A fitted model's guesses for possibly hypothetical materials:

With ML-DD-RSH-CAM, we obtain for Pt on O's site in CaMgGe2O6 [C2/c] (remark: further charges may be stable) a transition level above valence band (0/-1) of 5.50 eV.